# Machine-learning estimates for materials that may not exist (not calculations)

Compound; Space group; Case; Method; Remark; Result
amorphous Si53Co27La20 oxide; -; -; ML-r2SCAN; a learned potential made the glass; static dielectric constant 10
RbNa2Gd(PO4)2; P-3m1; -; ML-HSE06; -; predicted band gap 6.5 eV
actinium oxyfluoride (AcOF); R-3m; Ac vacancy (v_Ac) diffusion, ion charge: 3, path: the easiest; ML-r²SCAN on a learned potential's paths; -; migration barrier 2.6 eV
BaSnP2; C2221; temperature: 300; ML-r²SCAN+rVV10; -; mean lattice thermal conductivity with one isotope of each element at 300 K by the Boltzmann equation in r2SCAN 1.1 W/(m K)